{"formula": "Li3TaTeSe2S", "sg": "Cm", "case": "T/K = 300", "xc": "ML-r2SCAN", "median speed (heat carriers) [km/s]": 1.46}
{"formula": "Na3PSeS3", "sg": "R3c", "case": "T/K = 300", "xc": "ML-r2SCAN+rVV10", "median speed (heat carriers) [km/s]": 1.82}
{"formula": "Li3BaHoO4", "sg": "P2_1/m", "case": "T/K = 300", "xc": "ML-r2SCAN", "median speed (heat carriers) [km/s]": 2.68}
{"formula": "LiLaO2", "sg": "P2_1/c", "case": "T/K = 300", "xc": "ML-r2SCAN+U", "median speed (heat carriers) [km/s]": 2.94}